Surrogate-model predictions

With estimated HSE06 hybrid DFT, we obtain for the Li-Y pair (Li_Hf–Y_Hf) in monoclinic HfO₂ a binding energy (positive if they attract) (Fermi level at the conduction band's bottom) of -0.45 eV.
Calculations on the Ru-C pair (Ru_C–Cᵢ) in 4H-SiC with ML-HSE06 hybrid DFT (remark: shallow levels aren't counted) yield a transition level above valence band (-1/-2) of 3.14 eV.
With ML-predicted HSE06 hybrid DFT, we obtain for the Te-Cu pair (Te_Si–Cuᵢ) in diamond cubic Si (No. 227) a binding energy (positive if they attract) (Fermi level at the conduction band's bottom) of 0.61 eV.
Calculations on the Cr-Cu pair (Crᵢ–Cuᵢ) in sapphire (Al₂O₃) with ML-estimated HSE06 hybrid DFT yield a binding energy (positive if they attract) (Cr_i(0) + Cu_i(+1) → Cr_i–Cu_i(+1)) of 0.81 eV.
With estimated HSE06 hybrid DFT, we obtain for Ag on Ga's site next to interstitial H in wurtzite GaN (P63mc) a binding energy (positive if they attract) (Ag_Ga(-1) + H_i(+1) → Ag_Ga–H_i(0)) of 1.51 eV.